Predictions of a model fitted to DFT for real and hypothetical materials (not simulated directly).

Task: estimate the ML-r2SCAN result for ZnNi4La2P3 (space group P-4m2).
Answer: bulk modulus B 134 GPa

Q: What does ML-r2SCAN+rVV10 give for KMgH3(110) deposited on CsCl-type KBr(110) (remark: this method failed a lab check)?
A: The work of separation (WoS) is 0.43 J/m2.

Q: What does ML-r2SCAN+rVV10 give for AgCuPtS2 (space group I4/mmm)?
A: The plasma frequency is 1.94 eV.

Task: estimate the ML-HSE06 with spin–orbit coupling result for an In0.375Ga0.625As0.25P0.75/Al0.125Ga0.875As0.125P0.875 heterostructure grown on GaAs0.875Sb0.125(001) (remark: this method failed a lab check).
Answer: conduction-band offset (Al0.125Ga0.875As0.125P0.875 minus In0.375Ga0.625As0.25P0.75) -0.03 eV

Q: What does ML-r2SCAN give for the (100) Fe2BaSe4 surface (space group I4/m)?
A: The ionization potential is 5.61 eV.

Task: estimate the ML-r2SCAN+rVV10 with HSE06 band edges result for a TiN(001) coating on CaMoO4(001) (scheelite structure).
Answer: electron barrier height 0.34 eV

Task: estimate the ML-r2SCAN result for the (110) Fe4CuPt3 surface (space group Im-3m).
Answer: surface formation energy 1.89 J/m2

Q: What does ML-RPBE give for the (110) CuW3 surface (space group Fm-3m)?
A: The adsorption energy of CO calculated with the RPBE functional is -1.87 eV.

Q: What does an ML model of a dielectric-dependent hybrid with spin–orbit coupling give for a β-Ga1.25Al0.75O3/β-In0.25Al0.75GaO3 heterostructure grown on β-Al0.75In0.5Ga0.75O3(−201) (remark: this method failed a lab check)?
A: The valence-band offset (β-Al0.75Ga1.25O3 minus β-Al0.75In0.25GaO3) is -0.09 eV.

Q: What does ML-r2SCAN with HSE06 band edges give for the HfNi2Ga/AlN(10-10) contact (remark: this method failed a lab check)?
A: The electron barrier height is 2.64 eV.

Q: What does ML-r2SCAN give for MgAsF10B (space group Pnma)?
A: The CBM effective mass is 1.19 m_0.

Q: What does ML-r2SCAN+rVV10 give for S-As-Se-Ge glass (31 at.% As, 15 at.% Se and 10 at.% Ge, balance S) (remark: a learned potential made the glass)?
A: The density is 3.39 g/cm^3.

Q: What does ML-r2SCAN give for the (100) surface of LuZr2Cr4Ge2As2 (space group P4/mbm)?
A: The WF is 4.05 eV.

Q: What does ML-r2SCAN+rVV10 give for Ra3Sc2S6 (space group I4/mmm)?
A: The mh* is 0.89 m_0.

Q: What does ML-r2SCAN+rVV10 give for the (100) Cd4As2S surface (space group I-42d)?
A: The ionization potential is 5.21 eV.

Q: What does ML-HSE06 give for Te-Ge-Sb-Se glass (33 at.% Ge, 16 at.% Sb and 10 at.% Se, balance Te) (remark: a learned potential made the glass)?
A: The estimated E_gap (excl. tail states) is 1.28 eV.